Surrogate-model predictions

{"formula": "Ge", "case": "vacancy-assisted Ti on Ge sites (with V_Ge) with charge -1, diamond-cubic", "xc": "estimated r2SCAN", "migration barrier [eV]": 1.09}
{"formula": "Ga2O3", "case": "interstitial He atoms in charge state 0, β-phase", "xc": "surrogate r2SCAN", "kinetic barrier to long-range diffusion [eV]": 0.54}
{"formula": "SiGe, ordered as zinc blende (the real alloy is random)", "case": "Zr_i [+2]", "xc": "ML-estimated r2SCAN", "migration barrier [eV]": 1.97}
{"formula": "SiC", "case": "vacancy-mediated Zr_Si (V_Si partner) with charge -2, 3C", "xc": "surrogate HSE06", "migration barrier [eV]": 4.12}
{"formula": "Y3Al5O12", "sg": "Ia-3d", "case": "Cl migration by the vacancy mechanism, garnet, on O's site, paired with a vacancy of O, charge +3", "xc": "ML-predicted HSE06", "long-range migration barrier [eV]": 1.81}
{"formula": "ZrSiO4", "sg": "I41/amd", "case": "sulfur migration by the interstitial mechanism, zircon-type, charge -2", "xc": "ML-HSE06", "activation energy for migration [eV]": 0.39}
{"formula": "HfO2", "sg": "P21/c", "case": "migration of interstitial strontium, monoclinic, charge +2", "xc": "estimated r2SCAN", "energy barrier for diffusion (excluding formation) [eV]": 2.35}
{"formula": "WSe2", "case": "+1 state of F in interstitial configuration, bulk 2H", "xc": "estimated r2SCAN", "migration barrier [eV]": 1.37}
{"formula": "AlN", "case": "Cr interstitial [+2], wurtzite", "xc": "ML-estimated r2SCAN", "migration enthalpy [eV]": 2.23}
{"formula": "ZnTe", "case": "0 state of the Al interstitial, zinc-blende", "xc": "ML-predicted r2SCAN", "rate-limiting migration barrier [eV]": 1.02}
{"formula": "SnO2", "sg": "P42/mnm", "case": "+2 state of Mo on interstitial sites, rutile", "xc": "surrogate r2SCAN", "migration energy [eV]": 1.43}
{"formula": "rock-salt TaC", "case": "F on Ta moving with a neighbouring V_Ta", "xc": "ML-predicted r2SCAN", "activation energy for migration [eV]": 4.65}
{"formula": "HfSiO4", "case": "Pd(i), q = +4, zircon-type", "xc": "ML-predicted r2SCAN", "long-range migration barrier [eV]": 1.25}
{"formula": "TiO2", "case": "-1 state of the As interstitial, rutile", "xc": "surrogate HSE06", "activation energy for migration [eV]": 1.02}
{"formula": "ZnSe", "sg": "F-43m", "case": "Si hopping via vacancies, zinc-blende, on Zn's site, paired with a vacancy of Zn, charge 0", "xc": "surrogate r2SCAN", "migration barrier [eV]": 1.9}
{"formula": "SnO", "case": "Be(i) in charge state 0, tetragonal", "xc": "estimated r2SCAN", "migration barrier [eV]": 0.97}
{"formula": "HfZrO4", "sg": "Pc", "case": "interstitial Mg diffusion, ordered ferroelectric, charge 0", "xc": "ML-estimated r2SCAN", "migration enthalpy [eV]": 1.73}
{"formula": "CaF2", "sg": "Fm-3m", "case": "Cr(i) [+2], fluorite-type", "xc": "surrogate HSE06", "migration energy [eV]": 1.82}
{"formula": "GeO2", "sg": "P3121", "case": "W migration by the interstitial mechanism, α-quartz, charge +1", "xc": "surrogate HSE06", "migration barrier [eV]": 1.26}
{"formula": "bixbyite Sc2O3", "case": "Pt(i) carrying total charge +2", "xc": "estimated r2SCAN", "migration barrier [eV]": 2.03}
{"formula": "GaAs", "sg": "F-43m", "case": "vacancy-assisted Cl on As sites (with V_As) with charge -1, zinc-blende", "xc": "ML-estimated HSE06", "energy barrier for diffusion (excluding formation) [eV]": 2.8}
{"formula": "InGaZnO4", "case": "diffusing Ta interstitials with charge +2, ordered crystalline", "xc": "ML-predicted r2SCAN", "kinetic barrier to long-range diffusion [eV]": 1.14}
{"formula": "SrTiO3", "sg": "I4/mcm", "case": "Ni migration by the interstitial mechanism, tetragonal, charge +4", "xc": "ML-predicted r2SCAN", "migration barrier [eV]": 2.22}
{"formula": "LaAlO3", "case": "S interstitial carrying total charge +2, rhombohedral", "xc": "estimated r2SCAN", "energy barrier for diffusion (excluding formation) [eV]": 1.64}